Machine-learning estimates, not calculations

crystal	functional	remark	work of separation W_sep [J/m²]
Al2O3(01-12) (R-3c) covered by Te2O5(001) (P21)	estimated r2SCAN+rVV10	-	1.49
Pt(001) deposited on SiO2(001) (α-cristobalite structure)	estimated r2SCAN+rVV10	this method failed a lab check: a work of adhesion's change between two substrates	1.85
ZnF2(101) (P42/mnm) covered by Mg2Sn(111) (Fm-3m)	estimated r2SCAN+rVV10	-	0.97
Pt(111) deposited on Ti-terminated CaTiO3(010) (orthorhombic perovskite type)	estimated r2SCAN+rVV10	this method failed a lab check: a work of adhesion's change between two substrates	1.4
I4/mmm Pa(110) on P63/mmc Hf2S(0001)	estimated r2SCAN+rVV10	-	3.38
YGe3(021) (Cmcm) covered by PdHg(101) (P4/mmm)	estimated r2SCAN+rVV10	-	2.09
LaYO3(100) (Pnma) covered by CdSe(110) (F-43m)	estimated r2SCAN+rVV10	-	1.1
BaGeF6(10-10) (R-3m) covered by Nb3Si(100) (P42/n)	estimated r2SCAN+rVV10	this method failed a lab check: work of separation	1.18
PtSn2(111) (Fm-3m) covered by HfGe2(010) (Cmcm)	estimated r2SCAN+rVV10	-	1.82
FeAl6(111) (Cmcm) covered by Cr2AlC(0001) (P63/mmc)	estimated r2SCAN+rVV10	-	4.34
NbC(100) (Fm-3m) covered by ErMg(110) (Pm-3m)	estimated r2SCAN+rVV10	-	2.69
As2Te3(001) (C2/m) covered by AuZn(100) (Pm-3m)	estimated r2SCAN+rVV10	this method failed a lab check: work of separation	1.16
P42/mnm IrO2(110) on Cmcm ScGe(111)	estimated r2SCAN+rVV10	-	3.66
P63/mmc Ru(10-10) on Pm-3m NiAl(110)	estimated r2SCAN+rVV10	-	4.27
SrSnO3(101) (Pnma) covered by InP(100) (F-43m)	estimated r2SCAN+rVV10	-	1.43
Cs2TeCl6(100) (Fm-3m) covered by LuIr2(100) (Fd-3m)	estimated r2SCAN+rVV10	this method failed a lab check: work of separation	0.55
ThN(111) (Fm-3m) covered by YGe(010) (Cmcm)	estimated r2SCAN+rVV10	-	2.24
MnTe(0001) (P63/mmc) covered by LaSe(100) (Fm-3m)	estimated r2SCAN+rVV10	this method failed a lab check: work of separation	0.76
Cd(10-11) (P63/mmc) covered by LuMg(100) (Pm-3m)	estimated r2SCAN+rVV10	-	2.42
BaTe(100) (Fm-3m) covered by Nb5Se4(100) (I4/m)	estimated r2SCAN+rVV10	this method failed a lab check: work of separation	0.22
Cmc21 Cs2S3(110) on I4/mmm Tb2O2Te(101)	estimated r2SCAN+rVV10	-	0.53
TaAs(103) (I41md) covered by Pd20Te7(11-20) (R-3)	estimated r2SCAN+rVV10	-	1.97
TiRe(100) (Pm-3m) covered by IrGe4(10-11) (P3121)	estimated r2SCAN+rVV10	-	4.29
RuO2(100) (P42/mnm) covered by Ru7B3(10-10) (P63mc)	estimated r2SCAN+rVV10	-	3.2
Rb2SnCl6(100) (Fm-3m) covered by TiAl(001) (P4/mmm)	estimated r2SCAN+rVV10	this method failed a lab check: work of separation	0.56
MgCl2(0001) (P-3m1) covered by SnO2(100) (P42/mnm)	estimated r2SCAN+rVV10	-	0.22
SrO(100) (Fm-3m) covered by ZnTe(110) (F-43m)	estimated r2SCAN+rVV10	-	0.37
TaRu(111) (P4/mmm) covered by Rh(110) (Fm-3m)	estimated r2SCAN+rVV10	-	6.44
CaTiSiO5(100) (P21/c) covered by MgTe2O5(010) (Pbcn)	estimated r2SCAN+rVV10	-	0.86
Ba2NF(01-12) (R-3m) covered by Al2O3(0001) (R-3c)	estimated r2SCAN+rVV10	-	1.73
CoSi2(111) (Fm-3m) covered by VN(100) (Fm-3m)	estimated r2SCAN+rVV10	-	1.5
P4/mbm YB4(001) on I4/mmm ZrH2(112)	estimated r2SCAN+rVV10	-	3.66